- SrTa2Co2O9 (space group I4/mmm): ML-r²SCAN, without spin-orbit coupling, over all directions mean electron effective mass 0.94 electron masses
- a-Si0.36Sc0.33Al0.31O1.12N0.373: an ML model of a learned potential density 3.11 g/cm³
- a-Si0.73Ca0.27O0.957N0.515: ML-r²SCAN with HSE06's shift (remark: a learned potential made the glass; this method failed a lab check) predicted Tauc gap 5.37 eV
- Hf8Ti3SiO24 (space group P21): ML-r2SCAN hole mass 5.5 m_e
- HfGe2O6 (space group C2/m), (010) face: ML-RPBE adsorption energy of CH3 by RPBE 0.97 eV
- cubic YSb(100)/cubic MnSe(100) contact: ML-r²SCAN+rVV10 with HSE06 band edges (remark: this method failed a lab check) electron barrier 1.39 eV
- Fe3Ir (space group P4/mmm), neutral Fe vacancy defect (Vac_Fe), Fe-rich conditions: ML-r2SCAN formation energy 1.93 eV
- Au (space group Fm-3m), dilute Sn solute: ML-r2SCAN heat of solution from its element 0.10 eV